| compound | space group | theory | transverse speed of sound [km/s] |
|---|---|---|---|
| Pd1 Se1 Sr2 | Cmcm, orthorhombic | ML-DFT-r2SCAN | 2.10 |
| Al1 Hf2 Mn1 | P4/mmm, tetragonal | ML-DFT-r2SCAN | 2.75 |
| Al15 Fe1 Ge28 Ru21 | Cmcm, orthorhombic | ML-DFT-r2SCAN | 3.55 |
| BiRhCl6 | R-3 | ML-DFT-r2SCAN | 1.56 |
| Sr6Al2InSnPd6 | Pmm2 | ML-DFT-r2SCAN | 1.83 |
| Mo1 Pd1 Ta6 | I4/mmm, tetragonal | ML-DFT-r2SCAN | 2.34 |
| RhAg8 | I4/mmm | ML-DFT-r2SCAN | 1.78 |
| Au2 Ir7 La3 Os2 Y1 | R-3m, rhombohedral | ML-DFT-r2SCAN | 1.98 |
| Ba2MgPt | R3m | ML-r2SCAN+rVV10 | 0.998 |
| Au1 Cu1 Hf4 Ni2 | R-3m, rhombohedral | ML-DFT-r2SCAN | 1.70 |
| Au5 In1 Sn1 | P4/mmm, tetragonal | ML-DFT-r2SCAN | 1.062 |
| F4 H4 N1 Tl1 | I4<sub>1</sub>/a, tetragonal | ML-r2SCAN+rVV10 | 1.62 |
| C<sub>10</sub>H<sub>15</sub>CuNO<sub>9</sub>P<sub>2</sub> | P-1, triclinic | ML-r2SCAN+rVV10 | 2.32 |
| Sr2ZrSe4 | I4/mmm | ML-r2SCAN+rVV10 | 2.32 |
| H28 N2 Sn24 | P-1, triclinic | ML-r2SCAN+rVV10 | 1.28 |
| Co1 Gd1 K1 O3 | C2/m, monoclinic | ML-DFT-r2SCAN | 2.64 |
| Bi4 In2 P1 | C2/m, monoclinic | ML-DFT-r2SCAN | 1.172 |
| K4 Mo1 N2 O2 | P-1, triclinic | ML-DFT-r2SCAN | 2.31 |
| ErAsS | Pnma | ML-DFT-r2SCAN | 2.85 |
| Ho1 Ir2 Rh2 | I4/mmm, tetragonal | ML-DFT-r2SCAN | 2.42 |
| Ir1 N2 Rh1 Sr2 | Pmmm, orthorhombic | ML-DFT-r2SCAN | 2.67 |
| Sr3SnCl8 | Pnma | ML-r2SCAN+rVV10 | 2.09 |
| Ga1 Mg2 Pd3 | P6<sub>3</sub>/mmc, hexagonal | ML-DFT-r2SCAN | 2.38 |
| As4 Mo3 Se4 W1 | P3m1, trigonal | ML-r2SCAN+rVV10 | 2.38 |
| C1 Ga1 Nb1 Ta1 | P6<sub>3</sub>mc, hexagonal | ML-DFT-r2SCAN | 3.37 |
| ZnAl2Te2S2 | C2 | ML-DFT-r2SCAN | 2.53 |
| Ge1 O3 Se2 Y6 | C2/m, monoclinic | ML-DFT-r2SCAN | 3.17 |
| Ce4 Ni1 Zn3 | Cmcm, orthorhombic | ML-DFT-r2SCAN | 1.70 |
| Mn3 Mo2 Ru1 | P6<sub>3</sub>/mmc, hexagonal | ML-DFT-r2SCAN | 3.26 |
| Sc1 Sn1 | Cmcm, orthorhombic | ML-DFT-r2SCAN | 2.53 |
| Cu4 Mg3 Sr3 | P321, trigonal | ML-DFT-r2SCAN | 1.97 |
| Fe1 Ge2 O7 Sr2 | P2<sub>1</sub>2<sub>1</sub>2, orthorhombic | ML-r2SCAN+U | 2.56 |